Machine-learning estimates for known or invented materials (not calculations).

| formula | symmetry | functional | D(E_F) [per eV per atom] |
|---|---|---|---|
| tetragonal Hf16Ni4AgAu7 | I4/mmm, #139 | ML-r²SCAN | 0.67 |